* Y₂PtAl₂ (C2/m, No. 12): ML-r2SCAN meta-GGA colour CIELAB (L*) 76.5
* V3Re4Co (Im-3m): ML-r2SCAN meta-GGA colour CIELAB (L*) 81.7
* MnNiIrNb (F4̄3m, No. 216): ML-r2SCAN meta-GGA colour CIELAB (L*) 78.3
* Ba2ZnNiO6 (Fm-3m): ML-r2SCAN meta-GGA colour CIELAB (L*) 54.3
* Ir3CuAl4 (I4/mcm): ML-r2SCAN meta-GGA colour CIELAB (L*) 75.8
* Ti₆MoSb₂ (P6̄2m, No. 189): ML-r2SCAN meta-GGA colour CIELAB (L*) 77.7
* Ho2Hf2Co17Ni4Ag2 (Cmmm): ML-r2SCAN meta-GGA colour CIELAB (L*) 81.6
* HfPtGa₂ (Cmcm, No. 63): ML-r2SCAN meta-GGA colour CIELAB (L*) 77.4
* CaNb₂Ge₂ (I4/mmm, No. 139): ML-r2SCAN meta-GGA colour CIELAB (L*) 75.4
* YCu₃Ag₂ (Amm2, No. 38): ML-r2SCAN meta-GGA colour CIELAB (L*) 81.2
* Y2Cu5Ga2 (P4/mmm): ML-r2SCAN meta-GGA colour CIELAB (L*) 81.5
* Sc₄C₅Pd₂ (P2/m, No. 10): ML-r2SCAN meta-GGA colour CIELAB (L*) 71.6
* Ba2AgAs2 (C2/m): ML-r2SCAN+rVV10 colour CIELAB (L*) 69.6
* Sr₂IrAu₃Ge₄ (P4̄m2, No. 115): ML-r2SCAN meta-GGA colour CIELAB (L*) 78.1
* Ba2Ti22As10Ir3 (Pmm2): ML-r2SCAN meta-GGA colour CIELAB (L*) 75.3
* Ga₂Rh₃Al (P4/mmm, No. 123): ML-r2SCAN meta-GGA colour CIELAB (L*) 72.6
* VN₆Rh (P4/mmm, No. 123): ML-r2SCAN meta-GGA colour CIELAB (L*) 74.9
* La3ZnCd3In2Pd5 (P-1): ML-r2SCAN meta-GGA colour CIELAB (L*) 78.1
* Zr₄Co₃ (C2/m, No. 12): ML-r2SCAN meta-GGA colour CIELAB (L*) 79.9
* ReCoAlSi (F4̄3m, No. 216): ML-r2SCAN meta-GGA colour CIELAB (L*) 71.8
* Ba₂PbLi₃ (Pmm2, No. 25): ML-r2SCAN meta-GGA colour CIELAB (L*) 71.9
* ZrVSn (P2): ML-r2SCAN meta-GGA colour CIELAB (L*) 76.4
* La2CaCd3 (P21/m): ML-r2SCAN meta-GGA colour CIELAB (L*) 82.6
* Ce₃Eu₆S₁₁ (Cmcm, No. 63): ML-r2SCAN meta-GGA colour CIELAB (L*) 50.5